ML-r2SCAN gives Sb3V7O25 (space group P2/m) a formation energy of -2.15 eV/atom. ML-r2SCAN gives a dilute Rh solute in V (space group Im-3m) a heat of solution from its element of -1.70 eV. ML-r²SCAN with HSE06 band edges predicts that 6H-SiC(0001) contacted by TiPt8 (remark: this method failed a lab check) has an electron barrier of 1.73 eV. ML-r2SCAN predicts that a dilute As impurity in fcc aluminum has a heat of solution from its element of 0.78 eV. an ML model of a dielectric-dependent hybrid + spin-orbit coupling predicts that the La0.5Y0.5ScO3/PbHf0.25Ti0.75O3 interface, (001) orientation, at the in-plane lattice constant of LaScO3 (remark: this method failed a lab check) has an electron barrier from the first layer into the second of -2.73 eV. an ML model of a dielectric-dependent hybrid + spin-orbit coupling predicts that the Sr0.5Pb0.5Zr0.75Hf0.25O3/BaTiO3 interface, (001) orientation, at the in-plane lattice constant of LaInO3 (remark: this method failed a lab check) has a hole barrier from the first layer into the second of 0.39 eV. ML-r2SCAN predicts that crystalline Hf3NbC4 in contact with Al2O3 (remark: a learned potential made the glass) has a unrelaxed work of separation of 1.36 J/m². ML-r²SCAN+rVV10 gives a neutral Se vacancy in KNa2Sc2TiSe6 (space group C2/m) (Se-rich) a formation energy of 4.26 eV. ML-r²SCAN+D3 predicts that amorphous Sb43Ga12Se38S7 (remark: a learned potential made the glass) has a formation energy of -0.23 eV/atom. ML-r²SCAN+U+rVV10 predicts that Cu2PtS3O10 (space group C2/c) has a formation energy of -1.05 eV/atom. ML-r²SCAN+rVV10 predicts that a-Si0.84Zr0.16O0.348N1.101 (remark: a learned potential made the glass) has a Young's modulus of 193 GPa. ML-r²SCAN+rVV10 gives C8H18S2Te (space group C2/c) a shear modulus of 5.0 GPa. ML-r2SCAN gives the (121) surface of GaAl7Te16O44 (space group P1) a surface energy of 0.64 J/m2. ML-r2SCAN gives bismuth metaphosphate (space group C2) a formation energy of -2.15 eV/atom. ML-HSE06 predicts that Rb3Fe2Cl9 (space group P-3m1) has an electronic permittivity of 3.23. ML-r2SCAN predicts that PdAu5Ga4 (space group C2/m) has a predicted band gap of 0.00 eV. ML-r²SCAN with HSE06 band edges predicts that Cu_Ga in Ba2GaNbO6 (space group Fm-3m) (in the growth regime where the defect forms most readily) (remark: further charges may be stable) has a formation energy with Fermi level in mid gap of 0.14 eV. ML-r²SCAN with HSE06 band edges predicts that Cd2SeTe(110) contacted by CuTe (remark: this method failed a lab check) has an electron barrier of 0.23 eV. ML-r²SCAN+rVV10 with HSE06 band edges predicts that the hexagonal MoS2(0001)/cubic LiAlGe(110) interface, fit 2 has a valence offset (film less substrate) of -0.97 eV. ML-r²SCAN+rVV10 with HSE06 band edges predicts that the Ni(001)–SrF2(111) interface has an electron barrier of 3.34 eV. ML-r²SCAN+rVV10 predicts that orthorhombic ScSi(010)/tetragonal BaTe3(001) (remark: this method failed a lab check) has a work of separation of 1.44 J/m². ML-r²SCAN with HSE06 band edges predicts that Sb on Au's site in Rb2AuSbS4 (space group Pbcm) (remark: further charges may be stable) has a transition level above valence band (0/-1) of 2.18 eV. ML-r²SCAN+rVV10 with HSE06 band edges gives I4/mmm La2O2Te(101) on R-3m KPrO2(10-14), fit 2 (remark: 4f levels left out) a valence offset (film less substrate) of 1.95 eV. ML-HSE06 + spin-orbit coupling predicts that the In0.75Ga0.25As0.8125P0.1875/In0.5625Ga0.4375As interface, (110) orientation, at the in-plane lattice constant of InP (remark: this method failed a lab check) has an electron barrier from the first layer into the second of -0.02 eV.